Surrogate-model predictions

formula, space group, case, theory, remark, result
wurtzite GaN, -, 1NN complex of Cd on the Ga sublattice with the O interstitial, ML-predicted HSE06, shallow levels aren't counted, transition level above valence band (-1/-3) 3.01 eV
alpha-quartz SiO2, -, calcium in place of one silicon atom beside calcium on the silicon site, estimated HSE06, -, fixed-charge binding energy (q = -2) 1.41 eV
polar orthorhombic HfO2, Pca21, "nearest-neighbor pair of a K interstitial and an extra, interstitial Hf atom", ML-HSE06, -, association energy for Hf_i(0) + K_i(+1) → Hf_i–K_i(+1) 0.29 eV
bulk 2H-MoS2, -, P_Mo-H_i complex, ML-estimated HSE06, -, binding energy (positive if they attract) (Fermi level at the conduction band's bottom) 0.7 eV
"crystalline InGaZnO4, with Ga and Zn ordered in rows", -, complex of the Ca-on-Zn substitution and one Mg atom in place of a host Ga atom at nearest-neighbour separation, estimated HSE06, -, binding energy of the neutral pair 0.11 eV
HfZrO4, Pc, "nearest-neighbor pair of a La_Hf substitution and substitutional K on the Zr sublattice, an ordered alloy", ML-predicted HSE06, -, binding energy of the pair in charge state +1 0.33 eV
C, Fd-3m, first-neighbour pair formed by N on the C sublattice and Si occupying one C site, estimated HSE06, shallow levels aren't counted, thermodynamic charge transition level (0/-1) from the valence band 4.3 eV
wurtzite AlN, -, complex of a vacancy on the nitrogen site and a beryllium atom at an interstitial site, estimated HSE06, shallow levels aren't counted, 0/-1 thermodynamic level below the CBM 0.71 eV
monoclinic ZrO2, "P21/c, monoclinic", complex formed by vanadium in an interstitial position and aluminum incorporated on the zirconium sublattice, ML-estimated hybrid DFT (HSE06), shallow levels aren't counted, transition level ε(+/2+) measured from the VBM 2.72 eV
Ge, Fd-3m, "migration of interstitial chlorine, diamond-cubic, charge -1", ML-HSE06, -, rate-limiting migration barrier 1.31 eV
Sc2O3, Ia-3, "interstitial S in charge state -2, bixbyite", surrogate r2SCAN, -, energy barrier for diffusion (excluding formation) 1.88 eV
Ga2O3, -, "interstitial Fe carrying total charge +4, β-phase", ML-estimated r2SCAN, -, diffusion barrier 0.94 eV